Machine-learning estimates, not calculations

Formula, Space group, System, Functional, Result
monoclinic HfO2, P21/c, N at an interstitial site neighboring As incorporated on the O sublattice, ML-predicted HSE06, binding energy (positive if they attract) (As_O(-1) + N_i(-1) → As_O–N_i(-2)) 0.17 eV
wurtzite AlN, P63mc, Li at an interstitial site neighboring Ge incorporated on the Al sublattice, ML-HSE06, binding energy (positive if they attract) (Fermi level at mid-gap) -0.55 eV
wurtzite GaN, -, N interstitial neighboring Nb incorporated on the Ga sublattice, surrogate HSE06, binding energy (positive if they attract) (Nb_Ga(+1) + N_i(-1) → Nb_Ga–N_i(0)) 1.95 eV
h-BN, -, Ni at an interstitial site neighboring C at an interstitial site, ML-HSE06, binding energy (positive if they attract) (Fermi level at the conduction band's bottom) 1.57 eV
quartz (SiO2), P3221, O interstitial neighboring Br incorporated on the O sublattice, ML-predicted HSE06, binding energy (positive if they attract) (Br_O(+1) + O_i(-2) → Br_O–O_i(-1)) 3.91 eV
bixbyite In2O3, Ia-3, Mg on In's site next to interstitial Fe, estimated HSE06, binding energy (positive if they attract) (Fermi level at mid-gap) 1.5 eV
alpha-quartz GeO2, P3121, Ti incorporated on the Ge sublattice neighboring As incorporated on the O sublattice, estimated HSE06, binding energy (positive if they attract) (between neutral defects) 0.18 eV
monoclinic ZrO2, P21/c, W on Zr's site next to interstitial Co, estimated HSE06, binding energy (positive if they attract) (W_Zr(+2) + Co_i(+3) → W_Zr–Co_i(+5)) -0.88 eV
alpha-Al2O3, R-3c, Co at an interstitial site neighboring Zr incorporated on the Al sublattice, ML-predicted HSE06, binding energy (positive if they attract) (Zr_Al(+1) + Co_i(+1) → Zr_Al–Co_i(+2)) -0.13 eV
diamond cubic Si, Fd-3m, interstitial Co next to interstitial Na, ML-predicted HSE06, binding energy (positive if they attract) (Co_i(0) + Na_i(+1) → Co_i–Na_i(+1)) 0.11 eV
cubic InP, F-43m, F at an interstitial site neighboring Zn incorporated on the In sublattice, estimated HSE06, binding energy (positive if they attract) (Zn_In(-1) + F_i(-1) → Zn_In–F_i(-2)) -0.38 eV
4H-SiC, P63mc, Sb on Si's site next to interstitial O, ML-predicted HSE06, binding energy (positive if they attract) (Sb_Si(+1) + O_i(-2) → Sb_Si–O_i(-1)) 0.94 eV
InGaZnO4, P2/m, "Se incorporated on the O sublattice neighboring Ba incorporated on the Zn sublattice, an ordered alloy", estimated HSE06, binding energy (positive if they attract) (Fermi level at mid-gap) 0.13 eV
zinc-blende GaAs, F-43m, Lu on Ga's site next to interstitial Cu, ML-predicted HSE06, binding energy (positive if they attract) (Lu_Ga(0) + Cu_i(-1) → Lu_Ga–Cu_i(-1)) 0.24 eV
HfZrO4, Pc, "Y incorporated on the Hf sublattice neighboring Li incorporated on the Zr sublattice, an ordered alloy", ML-estimated HSE06, binding energy (positive if they attract) (Li_Zr(-3) + Y_Hf(-1) → Li_Zr–Y_Hf(-4)) -0.33 eV
HfSiO4, I41/amd, W incorporated on the Si sublattice neighboring B incorporated on the Hf sublattice, estimated HSE06, binding energy (positive if they attract) (between neutral defects) 4.46 eV